Surrogate-model predictions

## rutile TiO2, extra C atom between lattice sites with the Cu interstitial as its nearest neighbour
ML-HSE06 results
remark: shallow levels aren't counted
transition level above valence band (+3/+2): 2.32 eV

## C54 TiSi2, Ti-site Be with an adjacent Ti vacancy
ML-r2SCAN results
migration enthalpy: 3.22 eV

## wurtzite GaN, complex of a Si_Ga substitution and a Mn_i interstitial
ML-predicted HSE06 results
pair binding energy at total charge +2: -0.34 eV

## AlN (P63mc), substitutional Cl on the N sublattice diffusing with a N vacancy, q = -1, wurtzite
ML-r2SCAN results
migration barrier: 5 eV

## α-Al2O3, one Cu atom in an interstitial position as a nearest neighbour of the Si-on-O substitution
ML-HSE06 results
binding energy (positive if they attract) (Si_O(+3) + Cu_i(+2) → Si_O–Cu_i(+5)): -0.7 eV

## zinc-blende GaP, bromine in place of one phosphorus atom next to an O_i interstitial
estimated HSE06 results
remark: shallow levels aren't counted
(+1/0) level measured from the valence band maximum: 1.55 eV

## cubic diamond (C), single C interstitial in the first coordination shell of one Cu atom in place of a host C atom
ML-predicted HSE06 results
charge-conserving binding energy for Cu_C(0) + C_i(0) → Cu_C–C_i(0): 5.16 eV

## tetragonal SrTiO3, W interstitial carrying total charge +2
ML-estimated r2SCAN results
hopping barrier for long-range diffusion: 1.92 eV

## HfO2 (Pca21), complex of Sc at a Hf site and interstitial Cu
ML-estimated HSE06 results
remark: shallow levels aren't counted
transition level above valence band (-2/-4): 6.02 eV

## Y3Al5O12 (Ia-3d), Hf migration by the interstitial mechanism, garnet, charge +4
ML-estimated r2SCAN results
kinetic barrier to long-range diffusion: 1.65 eV

## 2H-WSe2 (P63/mmc), one Ti atom in place of a host W atom and Re occupying one W site side by side
estimated HSE06 results
remark: shallow levels aren't counted
location of ε(0/-1) above the valence band edge: 0.28 eV

## quartz-type GeO2, one Al atom in place of a host Ge atom immediately neighbouring one Li atom in an interstitial position
surrogate HSE06 results
reaction energy gain for Al_Ge(-1) + Li_i(+1) → Al_Ge–Li_i(0): 1.03 eV

## silicon, B on Si's site next to interstitial Cl
ML-predicted HSE06 results
fixed-charge binding energy for B_Si(-1) + Cl_i(+1) → B_Si–Cl_i(0): 0.77 eV

## SiC (P63mc), interstitial tungsten diffusion, 4H, charge +1
ML-r2SCAN results
long-range migration barrier: 2.3 eV

## BAs (F-43m), migration of interstitial Ti, zinc-blende, charge +2
ML-estimated HSE06 results
hopping barrier for long-range diffusion: 2.56 eV

## β-Ga2O3, C-on-O substitution next to Te occupying one O site
estimated HSE06 results
binding energy, neutral complex from neutral partners: 1 eV

## m-ZrO2, complex of a Mg_Zr substitution and Te substituting for O
ML-predicted HSE06 results
charge-conserving binding energy for Mg_Zr(-2) + Te_O(+2) → Mg_Zr–Te_O(0): 2.3 eV

## zinc-blende CdTe, Ta occupying one Cd site adjacent to Mn occupying one Cd site
surrogate HSE06 results
binding energy (positive if they attract) (Fermi level at mid-gap): 0.15 eV

## bixbyite Y2O3, vacancy-mediated Si_O (V_O partner) in charge state 0
ML-HSE06 results
long-range migration barrier: 2.47 eV

## bulk 2H-WS2, Ti_W-Ti_W complex
ML-HSE06 results
binding energy for all-neutral constituents: 0.08 eV

## crystalline InGaZnO4, with Ga and Zn ordered in rows, Re substituting for Zn adjacent to Li on the Zn sublattice
ML-predicted HSE06 results
remark: shallow levels aren't counted
transition level above valence band (+2/+1): 2.03 eV

## bulk hexagonal BN, Ca at a site normally held by B next to Si at a site normally held by B
ML-estimated HSE06 results
charge-conserving binding energy for Ca_B(+1) + Si_B(+1) → Ca_B–Si_B(+2): 0.05 eV

## rutile SnO2 (P42/mnm), Re replacing a Sn atom beside Ag substituting for Sn
estimated HSE06 results
remark: shallow levels aren't counted
0/-1 ionization level above the VBM: 2.54 eV

## ZrSiO4 (I41/amd), Cu_i interstitial beside Be replacing a Zr atom
surrogate HSE06 results
remark: shallow levels aren't counted
thermodynamic charge transition level (+1/0) from the valence band: 1.17 eV